formula	space group	theory	remark	result
Gd3In5O12	R-3	ML-HSE06 hybrid DFT	-	electronic permittivity 4.01
melt-quenched amorphous hafnium aluminum zirconium yttrium oxide (Al/(Hf+Al+Zr+Y) = 0.3, Zr/(Hf+Al+Zr+Y) = 0.27, Y/(Hf+Al+Zr+Y) = 0.1)	-	ML-r2SCAN meta-GGA	a learned potential made the glass	static dielectric constant 17.5
LiAlGe (110) deposited on Ba<sub>2</sub>ZnN<sub>2</sub> (110)	-	ML-r2SCAN+rVV10 with HSE06 band edges	-	valence offset (film less substrate) 1.39 eV
monoclinic Ba<sub>2</sub>YPaAs<sub>4</sub>	P2/m	ML-r2SCAN+rVV10	-	electron effective mass 0.35 m_e